- Ac7Gd3Cd21Ga2 in Pm-3m: ML-r2SCAN meta-GGA bulk modulus B 51.0 GPa
- PtSn2 on AlN(000-1): ML-r²SCAN with HSE06 band edges (remark: this method failed a lab check) n-type SBH 3.11 eV
- TeAs3Se2SO2 in Pmmn: ML-r²SCAN+rVV10 bare plasma frequency ω$_{pl}$ 3.16 eV
- AcCdAsSe in Pnma, vacant Se site (Va$_{\mathrm{Se}}$), in the growth regime where the defect forms most readily: ML-r²SCAN+rVV10 with HSE06 band edges (remark: further charges may be stable) energy of defect formation with the Fermi level at the gap centre 1.67 eV
- tetragonal Sn (100)/fcc Au (111) interface, fit 3: ML-r²SCAN+rVV10 (remark: this method failed a lab check) ideal work of separation 1.62 J m-2
- Ba3Sn3O8 in C2/m, (201) surface: ML-r2SCAN meta-GGA surface energy γ 0.66 J m-2
- dicalcium germanate in P2$_{1}$/c, vacant O site (Va$_{\mathrm{O}}$), in the growth regime where the defect forms most readily: ML-r²SCAN with HSE06 band edges (remark: further charges may be stable) energy of defect formation with the Fermi level at the gap centre 0.71 eV
- Mg$_{2}$CrSe$_{6}$ in C2/m, (011) face: ML-r²SCAN+rVV10 work function Φ 5.73 eV
- CaTe$_{3}$O$_{8}$ in P4$_{2}$/m, (111) face: ML-r²SCAN+rVV10 ionization potential (IP) 6.58 eV
- La$_{5}$Ga$_{3}$Fe$_{2}$Co$_{3}$Ge$_{3}$Ru$_{3}$ in P4/nmm: ML-r2SCAN meta-GGA heat of formation -0.50 eV atom⁻¹
- AlAsO4 in I41md, (100) surface: ML-r2SCAN meta-GGA ionization potential (IP) 8.14 eV
- wurtz-stannite AgCd$_{2}$GaS$_{4}$ (010)/hexagonal Li$_{3}$P (0001) interface: ML-r²SCAN+rVV10 with HSE06 band edges valence band offset (AgCd$_{2}$GaS$_{4}$ relative to Li$_{3}$P) -1.26 eV